Rough figures, taken from calculations and perturbed at random.

At the approximate HSE06 hybrid DFT level, the binding energy of the complex (positive = bound) for (Y_Al-V_Al)[+2] formed from Y_Al[0] + V_Al[+2] for an Al vacancy paired with a substitutional Y impurity at the Al site in α-aluminum(III) oxide (remark: Y_Al–v_Al(+2) can rearrange into a lower defect; the host may rearrange around Y_Al–v_Al(+2); Y_Al–v_Al can rearrange into a lower defect; v_Al(+2) can rearrange into a lower defect; the host may rearrange around v_Al(+2); v_Al can rearrange into a lower defect) is about 0.7 eV.
Approximate HSE06 hybrid DFT predicts the binding energy of the complex (positive = bound) for p-type limit, EF = Ev for an Al vacancy paired with a substitutional Ca impurity at the Al site in AlN (aluminium nitride) (remark: Ca_Al–v_Al(+2) can rearrange into a lower defect; the host may rearrange around Ca_Al–v_Al(+2); Ca_Al–v_Al can rearrange into a lower defect; v_Al can rearrange into a lower defect) to be 2.10 eV.
Approximate HSE06 hybrid DFT puts the binding energy of the complex (positive = bound) for n-type limit, EF = Ec for Si at a substitutional site paired with Be at a substitutional site in C (carbon) (Fd-3m) at about -1.9 eV.
With approximate HSE06 hybrid DFT, the binding energy of the complex (positive = bound) for (Ga_Ge-In_Ge)[-2] formed from Ga_Ge[-1] + In_Ge[-1] for In at a substitutional site paired with Ga at a substitutional site in Ge (germanium) is -0.5 eV.
System: In on Hf's site next to N on O's site in monoclinic HfO2 (P21/c); functional: approximate PBE0; binding energy of the complex (positive = bound) for (In_Hf-N_O)[+1] formed from In_Hf[-1] + N_O[+2]: 0.89 eV.
Next is F on O's site next to N on O's site in α-Al2O3 (R-3c) (remark: F_O–N_O(+4) may not be converged; the host may rearrange around F_O–N_O(+4); N_O(+4) may not be converged), where approximate HSE06 hybrid DFT puts the binding energy of the complex (positive = bound) for p-type limit, EF = Ev at -1.20 eV.
With exchange and correlation described by approximate HSE06 hybrid DFT, the binding energy of the complex (positive = bound) for EF = Ev + Eg/2 for a substitutional Sn impurity at the Ga site paired with a substitutional F impurity at the N site in GaN (gallium mononitride) is about -0.62 eV.
Result for a substitutional Mg impurity at the Ga site paired with a substitutional Fe impurity at the Ga site in GaN (gallium mononitride), approximate HSE06 hybrid DFT level, binding energy of the complex (positive = bound) for n-type limit, EF = Ec: about -0.46 eV.
The binding energy of the complex (positive = bound) for (Mn_Ga-V_N)[+1] formed from Mn_Ga[0] + V_N[+1] that approximate HSE06 hybrid DFT assigns to Mn on Ga's site next to a vacancy of N in wurtzite GaN (P63mc) is about 0.3 eV.
